Output of a DFT surrogate for materials that may not exist (not simulated directly)

We ran ML-r²SCAN on YCuMo2O8 in P1 and found that its band gap pressure coefficient is -32 meV/GPa. When Ge1 La1 S4 Tl1 in Pc is calculated with ML-r2SCAN+rVV10, the band gap pressure coefficient is -124 meV/GPa. When F1 S2 in P1 is calculated with ML-r2SCAN+rVV10, the band gap pressure coefficient is -136 meV/GPa. When Ba2 Mo1 O6 Y1 in Fm-3m is calculated with ML-r²SCAN, the band gap pressure coefficient is -6 meV/GPa. We ran ML-r²SCAN on Cu2Y2TeS3 in R3 and found that its band gap pressure coefficient is -12 meV/GPa. We ran ML-r²SCAN on Ir1 O9 V3 in P-1 and found that its band gap pressure coefficient is -8 meV/GPa. We ran ML-r²SCAN on O30 Si9 Sn4 Zr2 in P1 and found that its band gap pressure coefficient is 73 meV/GPa. When ordered Sr1.5Ca5.5BiSN3 in P63/mmc is calculated with ML-r2SCAN+rVV10, the band gap pressure coefficient is 5 meV/GPa. When Ba1 Br4 Cs1 Li1 in P21/m is calculated with ML-r2SCAN+rVV10, the band gap pressure coefficient is 50 meV/GPa. We ran ML-r2SCAN+rVV10 on Br1 H5 O2 P8 in P-1 and found that its band gap pressure coefficient is -139 meV/GPa. When Au1 Cl6 Cr2 F8 Sc2 in R-3 is calculated with ML-r2SCAN+U, the band gap pressure coefficient is 8 meV/GPa. We ran ML-r²SCAN on Br1 La1 O4 W1 in P-1 and found that its band gap pressure coefficient is -14 meV/GPa. When Cs2SCl6 in Fm-3m is calculated with ML-r2SCAN+rVV10, the band gap pressure coefficient is -83 meV/GPa. We ran ML-r²SCAN on C6H6Li2O6 in C2/m and found that its band gap pressure coefficient is -34 meV/GPa. When Ag1 Nb1 O13 P2 V2 in I-4 is calculated with ML-r²SCAN, the band gap pressure coefficient is -34 meV/GPa. We ran ML-r2SCAN+rVV10 on As1 S1 Y1 in Pnma and found that its band gap pressure coefficient is -23 meV/GPa.